Approximate values: calculated results with some random noise added.

The pairing energy (energy released on pairing) for (Zr_Al-N_i)^{×} from Zr_Al^{•} + N_i′ that approximate r²SCAN assigns to a complex of a native N interstitial and Al-site Zr in 2H-aluminium nitride is about 1.77 eV.
Entry for a complex of H at an interstitial site and Se-site Cl in zinc-blende ZnSe (F-43m): approximate HSE06 pairing energy (energy released on pairing) for neutral pair from neutral constituents = about 2.27 eV.
In the approximate r²SCAN description of Mn in the Pt matrix (T = 700 K), the solute segregation energy at the strongest trapping site is -0.4 eV.
The approximate r²SCAN data give the dopant energy at the interface relative to that in bulk Si0.75Ge0.25 for interfacial O_i in Si0.75Ge0.25/Si(001) (1.69×10¹⁴ per cm²) (remark: the alloy is an ordered stand-in; a nearly equal site gives another shift) as 0.05 eV.
Checked the approximate r²SCAN migration energy along [0 0 1] for Zr hopping between interstitial positions in β-trisilicon tetranitride (+2 charge state, unpaired electrons: 2) and got about 0.55 eV.
